Estimates for ideal, clean interfaces

Y₂C₃(110)/Tc(0001) interface | ML-r²SCAN+rVV10 | work of separation 2.7 J/m²
PdCu₃(100)/Ba₂ZrO₄(001) interface | ML-r²SCAN+rVV10 (remark: this method failed a lab check: work of separation) | work of separation 1.1 J/m²
YSi(001)/Cu₃VS₄(110) interface | ML-r²SCAN+rVV10 (remark: this method failed a lab check: work of separation) | work of separation 1.6 J/m²
Fd-3m YIr2(100) on F-43m BeSe(110) | ML-r²SCAN+rVV10 (remark: this method failed a lab check: work of separation) | work of separation 1.8 J/m²
NaInSe₂(101̄4)/LaOBr(001) interface | ML-r²SCAN+rVV10 | work of separation 0.4 J/m²
Pnma YScO3(100) on Cmce P(010) | ML-r²SCAN+rVV10 | work of separation 0.5 J/m²
CoPt(101)/InPO₄(010) interface | ML-r²SCAN+rVV10 (remark: this method failed a lab check: work of separation) | work of separation 0.8 J/m²
TaRu(101)/V₂C(010) interface | ML-r²SCAN+rVV10 | work of separation 4.7 J/m²
In(101)/K₃Sb(101̄0) interface | ML-r²SCAN+rVV10 (remark: this method failed a lab check: work of separation) | work of separation 0.7 J/m²
Pm-3m Ti3InN(100) on Fm-3m LaSb(100) | ML-r²SCAN+rVV10 | work of separation 1.5 J/m²
Fd-3m LuRh2(100) on Fm-3m Ag(110) | ML-r²SCAN+rVV10 | work of separation 2.8 J/m²
TiB(001)/LaS(100) interface | ML-r²SCAN+rVV10 | work of separation 2 J/m²
I41/a SrMoO4(001) on Pbca PdS2(001) | ML-r²SCAN+rVV10 | work of separation 0.5 J/m²
Fd-3m MgCu2(110) on Pm-3n W(110) | ML-r²SCAN+rVV10 | work of separation 4.6 J/m²
Be(101̄1)/NbTe₄(100) interface | ML-r²SCAN+rVV10 | work of separation 0.7 J/m²
R-3c Ti2O3(01-12) on Fm-3m DyH2(110) | ML-r²SCAN+rVV10 | work of separation 1.8 J/m²